# Approximate values from a learned model for possibly hypothetical materials (not first-principles results)

LaPdGe3 in I4mm, Ge and Pd on each other's sites, charge: 0 by ML-r2SCAN meta-GGA -> energy to exchange two nearby atoms 0.76 eV
monolayer MoTe₂/NbN(100) interface by ML-r2SCAN+rVV10 with HSE06 band edges (remark: this method failed a lab check) -> electron barrier 0.32 eV
monolayer PdSe₂/Ti(0001) interface by ML-r2SCAN+rVV10 -> unrelaxed work of separation 5.81 J/m²
Fr3LaNb2O8 in P-3m1 by ML-r2SCAN meta-GGA -> estimated band gap 4.87 eV